Machine-learning estimates, not calculations

A nearest-neighbor Lu_Hf–Mo_Hf pair in monoclinic HfO2 (P21/c, #14) was studied in ML-HSE06 (remark: shallow levels aren't counted), where its E(-/2-) - E_VBM equals 4.83 eV.